Surrogate-model predictions

crystal	symmetry	system	method	migration barrier [eV]
monoclinic HfO2	P21/c	Re interstitial migration, charge state +2	ML-hybrid DFT (HSE06)	3.35
zinc-blende ZnTe	F-43m	Co interstitial migration, charge state +1	ML-DFT (r2SCAN)	0.43